Output of a DFT surrogate for materials that may not exist (not simulated directly).

an ML model of a learned potential run on a-Ge₁₇Si₁₂As₉Se₆₂ finished: density ρ = 3.75 g/cm^3
an ML model of a learned potential run on a-Ge₃₃As₉Sb₁₁Se₄₇ finished: density ρ = 4.75 g/cm^3
an ML model of a learned potential run on amorphous Si57Al20Sr15Ta8 oxide finished: density ρ = 3.13 g/cm^3
an ML model of a learned potential run on a-SiO₂-MgO-La₂O₃ (molar ratio 81.2:14.6:4.2) finished: density ρ = 2.63 g/cm^3